Values estimated by a neural network for known or invented materials (not simulated directly).

ML-r²SCAN run on Y6MgSc10FePd8 in R-3, #148 finished: modulus of rigidity = 19.8 GPa
ML-r²SCAN+rVV10 run on La2CeHfO7 in Cmcm, #63 finished: modulus of rigidity = 72 GPa
ML-GGA-PBEsol run on LaNi2SbP in P4/nmm finished: modulus of rigidity = 58 GPa
ML-r²SCAN+rVV10 run on Eu2SbAsO8 in P2, #3 finished: modulus of rigidity = 67 GPa
ML-r²SCAN run on Pt6Ge2B in C2/m, #12 finished: modulus of rigidity = 42.3 GPa
ML-r²SCAN run on EuBN in Cmcm, #63 finished: modulus of rigidity = 70 GPa
ML-r²SCAN+rVV10 run on Sc3Cr7P4 in C2/m finished: modulus of rigidity = 93 GPa
ML-r²SCAN+rVV10 run on Pr2ZrSe5 in Pnma, #62 finished: modulus of rigidity = 38.8 GPa